* interface between Pd(111) and LaInO3(010): ML-r2SCAN+rVV10 with HSE06 band edges electron barrier 2.51 eV
* interface between CuAu(101) and BaF2(111): ML-r2SCAN+rVV10 with HSE06 band edges electron barrier 3.85 eV
* interface between Au(111) and ScN(001): ML-r2SCAN+rVV10 with HSE06 band edges electron barrier 0.18 eV
* interface between Mo(110) and YVO4(110): ML-r2SCAN+rVV10 with HSE06 band edges electron barrier 0.36 eV
* interface between Pb(001) and LaScO3(010): ML-r2SCAN+rVV10 with HSE06 band edges electron barrier 2.67 eV
* interface between CuAu(101) and α-cristobalite-type SiO2(111): ML-r2SCAN+rVV10 with HSE06 band edges electron barrier 5.07 eV
* interface between NiAl(110) and Y2O3(110): ML-r2SCAN+rVV10 with HSE06 band edges electron barrier 2.09 eV
* interface between CuPd(110) and SrMoO4(001): ML-r2SCAN+rVV10 with HSE06 band edges electron barrier 1.20 eV
* interface between W(110) and WO3(010): ML-r2SCAN+rVV10 with HSE06 band edges electron barrier -0.15 eV
* interface between Ru(0001) and Ti-terminated CaTiO3(010): ML-r2SCAN+rVV10 with HSE06 band edges electron barrier 0.59 eV
* interface between TiN(001) and CuAlO2(01−12): ML-r2SCAN+rVV10 with HSE06 band edges electron barrier 0.95 eV
* Ba(110) on LaAlO3(10−14) (rhombohedral perovskite structure): ML-r2SCAN+rVV10 with HSE06 band edges electron barrier 0.64 eV
* interface between Mo(110) and Ti-terminated CaTiO3(010): ML-r2SCAN+rVV10 with HSE06 band edges electron barrier 0.30 eV
* interface between AgMg(110) and AlF3(11−20): ML-r2SCAN+rVV10 with HSE06 band edges electron barrier 1.82 eV
* interface between CuZn(110) and CaWO4(001): ML-r2SCAN+rVV10 with HSE06 band edges electron barrier 1.20 eV
* interface between Li(110) and LaScO3(100): ML-r2SCAN+rVV10 with HSE06 band edges electron barrier 1.25 eV
* interface between CuAu(101) and LaAlO3(10−10): ML-r2SCAN+rVV10 with HSE06 band edges electron barrier 2.18 eV
* Fe(110) on CaZrO3(001) (orthorhombic perovskite structure): ML-r2SCAN+rVV10 with HSE06 band edges electron barrier 1.44 eV
* interface between Co(0001) and α-silicon nitride-type Si3N4(10−10): ML-r2SCAN+rVV10 with HSE06 band edges electron barrier 3.98 eV
* interface between RuAl(110) and β-gallia-type Ga2O3(100): ML-r2SCAN+rVV10 with HSE06 band edges electron barrier 0.32 eV
* interface between Bi(0001) and Y2Si2O7(111): ML-r2SCAN+rVV10 with HSE06 band edges electron barrier 3.00 eV
* interface between Cu3Au(111) and KCl(001): ML-r2SCAN+rVV10 with HSE06 band edges electron barrier 3.10 eV
* interface between Co(0001) and rutile-type TiO2(110): ML-r2SCAN+rVV10 with HSE06 band edges electron barrier 0.46 eV
* Co(0001) on ZnF2(100) (rutile structure): ML-r2SCAN+rVV10 with HSE06 band edges electron barrier 1.90 eV
* interface between Tl(0001) and tetragonal zirconia-type HfO2(001): ML-r2SCAN+rVV10 with HSE06 band edges electron barrier 1.26 eV
* interface between Li(110) and anatase-type TiO2(101): ML-r2SCAN+rVV10 with HSE06 band edges electron barrier -0.04 eV
* interface between Zr(0001) and polar orthorhombic hafnia-type ZrO2(210): ML-r2SCAN+rVV10 with HSE06 band edges electron barrier 1.08 eV
* Ti(0001) on Pb-ended PbTiO3(100) (tetragonal perovskite structure): ML-r2SCAN+rVV10 with HSE06 band edges electron barrier 0.53 eV
* Au(001) on LaAlO3(11−20) (rhombohedral perovskite structure): ML-r2SCAN+rVV10 with HSE06 band edges electron barrier 2.04 eV
* Tl(0001) on HfO2(111) (baddeleyite structure): ML-r2SCAN+rVV10 with HSE06 band edges electron barrier 1.31 eV
* interface between Ni(001) and MgWO4(−111): ML-r2SCAN+rVV10 with HSE06 band edges electron barrier 0.94 eV
* interface between Os(0001) and MgAl2O4(001): ML-r2SCAN+rVV10 with HSE06 band edges electron barrier 3.67 eV